Properties predicted by machine learning for materials that may not exist.

At the ML-r2SCAN+rVV10 with HSE06 band edges level, Pn-3m SiC2N4(111) on Pnma LaScO3(001) shows a valence band step from LaScO3 to SiC2N4 of 0.06 eV.

At the ML-r2SCAN+rVV10 with HSE06 band edges level, F-43m BP(110) on P213 ZrOS(100) shows a valence band step from ZrOS to BP of 1.70 eV.

According to ML-r2SCAN+rVV10 with HSE06 band edges, cubic SnF3(100) with an orthorhombic Sr3GeO(010) overlayer has a valence band step from SnF3 to Sr3GeO of 3.56 eV.

At the ML-r2SCAN+rVV10 with HSE06 band edges level, monoclinic Nb2O5(100) with a monoclinic Ta2O5(100) overlayer shows a valence band step from Nb2O5 to Ta2O5 of 0.12 eV.

According to ML-r2SCAN+rVV10 with HSE06 band edges, cubic Na2Se(110) with a cubic CdF2(110) overlayer has a valence band step from Na2Se to CdF2 of -3.79 eV.

According to ML-r2SCAN+rVV10 with HSE06 band edges, hexagonal MoSe2(0001) with a trigonal Mg4Nb2O9(0001) overlayer, coincidence cell 2 has a valence band step from MoSe2 to Mg4Nb2O9 of -0.90 eV.

At the ML-r2SCAN+rVV10 with HSE06 band edges level, rhombohedral B(11-20) with a rhombohedral NaInSe2(10-14) overlayer, coincidence cell 2 shows a valence band step from B to NaInSe2 of -1.92 eV.

At the ML-r2SCAN+rVV10 with HSE06 band edges level, tetragonal BaTiO3(110) with a trigonal GaPO4(0001) overlayer shows a valence band step from BaTiO3 to GaPO4 of -1.53 eV.

According to ML-r2SCAN+rVV10 with HSE06 band edges, cubic Si(100) with a trigonal CaZn2As2(0001) overlayer, coincidence cell 2 has a valence band step from Si to CaZn2As2 of 0.21 eV.

According to ML-r2SCAN+rVV10 with HSE06 band edges, cubic SnTe(100) with a rhombohedral GaGeTe(0001) overlayer has a valence band step from SnTe to GaGeTe of -0.56 eV.

According to ML-r2SCAN+rVV10 with HSE06 band edges, cubic Si(111) with a cubic BaF2(110) overlayer, coincidence cell 3 has a valence band step from Si to BaF2 of -5.20 eV.

According to ML-r2SCAN+rVV10 with HSE06 band edges, trigonal SiO2(01-11) with an orthorhombic Pb2OClF(010) overlayer has a valence band step from SiO2 to Pb2OClF of 2.23 eV.

At the ML-r2SCAN+rVV10 with HSE06 band edges level, rhombohedral RhF3(01-12) with a cubic BeTe(100) overlayer shows a valence band step from RhF3 to BeTe of 1.57 eV.

At the ML-r2SCAN+rVV10 with HSE06 band edges level, P63/mmc SrAgP(10-10) on R-3c AlF3(01-12) shows a valence band step from AlF3 to SrAgP of 7.04 eV.

According to ML-r2SCAN+rVV10 with HSE06 band edges, Cmme Pb2OClF(001) on I41/a HfGeO4(001) has a valence band step from HfGeO4 to Pb2OClF of 1.43 eV.

At the ML-r2SCAN+rVV10 with HSE06 band edges level, rhombohedral GeTe(11-20) with an orthorhombic BaGeO3(001) overlayer, coincidence cell 2 shows a valence band step from GeTe to BaGeO3 of -3.58 eV.

At the ML-r2SCAN+rVV10 with HSE06 band edges level, cubic CaS(100) with a trigonal MgCl2(0001) overlayer shows a valence band step from CaS to MgCl2 of -3.82 eV.

According to ML-r2SCAN+rVV10 with HSE06 band edges, cubic AgBr(100) with a hexagonal InN(11-20) overlayer has a valence band step from AgBr to InN of -0.11 eV.

According to ML-r2SCAN+rVV10 with HSE06 band edges, tetragonal Bi2MgO6(101) with a trigonal MgAl2C2(0001) overlayer has a valence band step from Bi2MgO6 to MgAl2C2 of 1.44 eV.

At the ML-r2SCAN+rVV10 with HSE06 band edges level, cubic TiPtGe(100) with an orthorhombic Te2SO7(110) overlayer shows a valence band step from TiPtGe to Te2SO7 of -2.60 eV.

According to ML-r2SCAN+rVV10 with HSE06 band edges, orthorhombic LaInO3(100) with a cubic CaF2(111) overlayer has a valence band step from LaInO3 to CaF2 of -3.00 eV.

According to ML-r2SCAN+rVV10 with HSE06 band edges, orthorhombic Rb2PtS2(011) with a trigonal CaI2(0001) overlayer has a valence band step from Rb2PtS2 to CaI2 of -3.21 eV.

At the ML-r2SCAN+rVV10 with HSE06 band edges level, triclinic Te3SeO8(001) with a cubic TmNiSb(110) overlayer (remark: 4f levels left out) shows a valence band step from Te3SeO8 to TmNiSb of 2.87 eV.

According to ML-r2SCAN+rVV10 with HSE06 band edges, orthorhombic Bi2SiO5(100) with a cubic LiF(100) overlayer has a valence band step from Bi2SiO5 to LiF of -2.25 eV.

According to ML-r2SCAN+rVV10 with HSE06 band edges, tetragonal Ga2AsP(100) [zincblende (110)] with an orthorhombic CaH2(100) overlayer, coincidence cell 2 has a valence band step from Ga2AsP to CaH2 of -1.88 eV.

At the ML-r2SCAN+rVV10 with HSE06 band edges level, cubic CsPbCl3(110) with a tetragonal SnO2(100) overlayer shows a valence band step from CsPbCl3 to SnO2 of -2.89 eV.

At the ML-r2SCAN+rVV10 with HSE06 band edges level, R-3m LiCoO2(10-14) on R-3c Ga2O3(01-12) shows a valence band step from Ga2O3 to LiCoO2 of 1.04 eV.

At the ML-r2SCAN+rVV10 with HSE06 band edges level, cubic GaAs(100) with an orthorhombic LaRhO3(110) overlayer shows a valence band step from GaAs to LaRhO3 of -1.06 eV.

According to ML-r2SCAN+rVV10 with HSE06 band edges, Pnma Ba3GeO(010) on Pnma GdScO3(001) (remark: 4f levels left out) has a valence band step from GdScO3 to Ba3GeO of 3.81 eV.

At the ML-r2SCAN+rVV10 with HSE06 band edges level, R3c BiFeO3(11-20) on R-3c InF3(0001) shows a valence band step from InF3 to BiFeO3 of 3.52 eV.

According to ML-r2SCAN+rVV10 with HSE06 band edges, InSe(0001) (P-6m2) with a cubic BeS(110) overlayer has a valence band step from InSe to BeS of -1.48 eV.

At the ML-r2SCAN+rVV10 with HSE06 band edges level, R-3m KNdTe2(10-11) on R-3c Al2O3(0001) (remark: 4f levels left out) shows a valence band step from Al2O3 to KNdTe2 of 2.62 eV.